Machine-learning estimates, not calculations

Compound, Functional, Remark, Work of separation [J m-2]
Ce(111) deposited on SrMoO4(001), surrogate r²SCAN+rVV10, this method failed a lab check: a work of adhesion's change between two substrates, 1.53
P63/mcm Hf5Ge3(10-10) on F-43m InSb(110), surrogate r²SCAN+rVV10, this method failed a lab check: work of separation, 1.99
PdSi(011) on BaHfN2(001), surrogate r²SCAN+rVV10, this method failed a lab check: work of separation, 1.26
V3Sb(111) on LaPd3(111), surrogate r²SCAN+rVV10, -, 2.83
Fm-3m Cu(100) on R-3m PtCoO2(0001), surrogate r²SCAN+rVV10, -, 5.23
HgIn(01-12) on Ag(111), surrogate r²SCAN+rVV10, -, 1.59
VN(100) on Li2S(110), surrogate r²SCAN+rVV10, this method failed a lab check: work of separation, 0.8
MnPt(101) on Nb6C5(11-1), surrogate r²SCAN+rVV10, -, 3.04